# A fitted model's guesses for real and hypothetical materials (not first-principles results)

- Gd2NiTe2PbSe4 (C2): ML-r²SCAN and r²SCAN+rVV10 static k value 28.8
- BiVO4 (I41/a): ML-r²SCAN and HSE06 static k value 62.6
- Pr3Fe7Bi15O38 (P21/c): ML-r²SCAN+U, with HSE06's ε∞ static k value 39.4
- Pb2VO2F5 (P2): ML-r²SCAN static k value 28.1
- Sr3CoTaO7 (Aea2): ML-r²SCAN+U and HSE06 static k value 27.9
- CaLaAl3O7 (P2_1): ML-r²SCAN static k value 12.7
- ScSbO4 (P2/c): ML-r²SCANh static k value 13.5
- ordered Mg0.2Cd0.8Te (Imma): ML-r²SCAN+rVV10 static k value 15.7
- CsBa2Co2F11 (I-4m2): ML-r²SCAN+U+rVV10 and HSE06 static k value 9.1
- FeTiO3 (Cc): ML-r²SCAN+U and HSE06 static k value 25.1
- As2Te2O9 (I4_1/acd): ML-r²SCAN static k value 16.5
- NaFe(TeO4)2 (C2/m): ML-r²SCAN+U and HSE06 static k value 10.6
- Mg4V3Si3O16 (P21): ML-r²SCAN+U and HSE06 static k value 12.7
- Cs2AlHIr2O10 (Pnma): ML-r²SCAN0 static k value 7.6
- Sr2Ge3O8 (C2/m): ML-r²SCAN static k value 11.4
- MgIn2O4 (Fd-3m): ML-r²SCANh static k value 8.7
- Sr2V3O8 (C2/m): ML-HSE static k value 23.7
- Be2GeBi4O10 (P-1): ML-r²SCAN static k value 30.8
- Ga2Ge8Se9O (P3_221): ML-r²SCAN+rVV10 static k value 17.3
- RuGe4P4 (P1): ML-r²SCAN static k value 18.4
- Y2CaPdO6 (P2_1/c): ML-r²SCAN static k value 18.1
- SrHfPuO6 (P312): ML-r²SCAN and HSE06 static k value 14.8
- Ca3Mg4TeW6O22 (P2_1/c): ML-r²SCANh static k value 16.8
- AgAuP3 (C2/m): ML-r²SCAN static k value 15.8